Estimates from a network trained on simulations for possibly hypothetical materials (not first-principles results):

Formula  Functional  Interface dipole [eV]
AlInN2(100) [wurtzite (11-20)] covered by GaAs(110)  ML-r2SCAN+rVV10  0.55
XeF3(010) covered by hexagonal MoTe2(0001)  ML-r2SCAN+rVV10  -0.62
BaF2(111) covered by KLuS2(10-14)  ML-r2SCAN+rVV10  1.01
AlF3(10-14) covered by Si3Ge(112) [diamond structure (110)]  ML-r2SCAN+rVV10  -1.49
BaAgSb(0001) covered by monoclinic HfO2(11-1)  ML-r2SCAN+rVV10  1.06
Fm-3m KI(110) on Fdd2 Sr3P4(010)  ML-r2SCAN+rVV10  -0.41
Pnma LaGaO3(100) on Fm-3m NaCl(100)  ML-r2SCAN+rVV10  0.48
Pm-3m VTc(111) on P21/c La2Si2O7(011)  ML-r2SCAN+rVV10  3.02
MgO(100) covered by Co2Si(101)  ML-r2SCAN+rVV10  2.02
InGaSb2(100) [zincblende (110)] covered by Ti2O3(11-20)  ML-r2SCAN+rVV10  -0.53
trigonal GeO2(10-10) covered by ZnSe(110)  ML-r2SCAN+rVV10  -1.33
BeO(0001)B covered by BaWO4(101), lattice match 2  ML-r2SCAN+rVV10  -1.90
Ba3P2O8(01-15) covered by MoN(11-20)  ML-r2SCAN+rVV10  1.36
ScPdSb(110) covered by Cu2CdGeS4(110)  ML-r2SCAN+rVV10  0.32
cubic HfO2(110) covered by La10Si8O3(10-10)  ML-r2SCAN+rVV10  0.27
AlGaAs2(112) [zincblende (110)] covered by Ru(0001)  ML-r2SCAN+rVV10  0.76